Values estimated by a neural network for real and hypothetical materials (not calculations)

With ML-DFT-r2SCAN, we obtain for AlTa3O8 (space group P21/c, no. 14) (remark: without LO-TO splitting) a maximum zone-center phonon frequency (no LO-TO splitting) of 860 1/cm. With ML-DFT-r2SCAN, we obtain for Ti4TeS (space group Pnnm, no. 58) (remark: without LO-TO splitting) a maximum zone-center phonon frequency (no LO-TO splitting) of 394 1/cm. With ML-DFT-r2SCAN, we obtain for Ti5Nb5P6 (space group Amm2, no. 38) (remark: without LO-TO splitting) a maximum zone-center phonon frequency (no LO-TO splitting) of 435 1/cm. Calculations on K3Dy(BH4)6 (space group P2, no. 3) with ML-DFT-r2SCAN (remark: without LO-TO splitting) yield a maximum zone-center phonon frequency (no LO-TO splitting) of 2667 1/cm. Calculations on H22C25N6O7 (space group C2/m) with ML-DFT-r2SCAN (remark: without LO-TO splitting) yield a maximum zone-center phonon frequency (no LO-TO splitting) of 3489 1/cm. With ML-DFT-r2SCAN, we obtain for Na2Lu2B2TeO10 (space group P21/c, no. 14) (remark: without LO-TO splitting) a maximum zone-center phonon frequency (no LO-TO splitting) of 1387 1/cm. Calculations on Sr2SnZrO6 (space group P21/c, no. 14) with ML-DFT-r2SCAN (remark: without LO-TO splitting) yield a maximum zone-center phonon frequency (no LO-TO splitting) of 778 1/cm. Calculations on Cs7AsTe2 (space group Cm, no. 8) with ML-r²SCAN+rVV10 (remark: without LO-TO splitting) yield a maximum zone-center phonon frequency (no LO-TO splitting) of 128 1/cm. With ML-r²SCAN+rVV10, we obtain for C12H17N3O2S (space group P21/c) (remark: without LO-TO splitting) a maximum zone-center phonon frequency (no LO-TO splitting) of 3277 1/cm. With ML-DFT-r2SCAN, we obtain for LaRhF6 (space group Fm-3m, no. 225) (remark: without LO-TO splitting) a maximum zone-center phonon frequency (no LO-TO splitting) of 625 1/cm. With ML-DFT-r2SCAN, we obtain for Y4Ta12O35S (space group Cm, no. 8) (remark: without LO-TO splitting) a maximum zone-center phonon frequency (no LO-TO splitting) of 939 1/cm. With ML-DFT-r2SCAN, we obtain for LiBaLaMoO6 (space group R3, no. 146) (remark: without LO-TO splitting) a maximum zone-center phonon frequency (no LO-TO splitting) of 803 1/cm.